These calculated values have been blurred a little, so none is exact

At the approximate HSE06 level, a nearest-neighbor pair of substitutional Mg on the Al sublattice and Hf replacing an Al atom in θ-Al2O3 shows a fixed-charge binding energy (q = 0) of 0.23 eV.
At the approximate HSE06 level, the O_C-Ti_Si complex in 4H-SiC (P63mc) shows a fixed-charge binding energy (q = +2) of 0.52 eV.
At the approximate HSE06 level, P replacing an In atom next to P substituting for In in zinc-blende InP shows a binding energy (positive if they attract) (P_In(0) + P_In(0) → P_In–P_In(0)) of 0.8 eV.
At the approximate HSE06 level, the nearest-neighbour configuration of an interstitial H atom and a single Si vacancy in α-quartz SiO2 shows a stabilization energy of the pair in v_Si(-1) + H_i(+1) → v_Si–H_i(0) of 3.67 eV.
According to approximate HSE06, S on C's site next to Si on C's site in C (Fd-3m) has a binding energy of the neutral pair of 0.02 eV.
According to approximate HSE06, the Ga_Zr-N_O complex in monoclinic ZrO2 (P21/c) has a binding energy, neutral complex from neutral partners of 2.26 eV.
At the approximate HSE06 level, W on Hf's site next to a vacancy of Hf in Hf0.5Zr0.5O2 in hafnia's polar orthorhombic form, with Hf and Zr in alternate (001) planes (remark: W_Hf–v_Hf can rearrange into a lower defect; v_Hf can rearrange into a lower defect; a level of W_Hf–v_Hf may be missing) shows a fixed-charge binding energy for W_Hf(+1) + v_Hf(-4) → W_Hf–v_Hf(-3) of 0.84 eV.
According to approximate HSE06, the 1NN complex of Nb on the Hf sublattice with one N atom in an interstitial position in monoclinic HfO2 (remark: Nb_Hf–N_i(-2) can rearrange into a lower defect; Nb_Hf–N_i can rearrange into a lower defect; N_i(-3) can rearrange into a lower defect; the host may rearrange around N_i(-3); N_i can rearrange into a lower defect) has a reaction energy gain for Nb_Hf(+1) + N_i(-3) → Nb_Hf–N_i(-2) of 1.31 eV.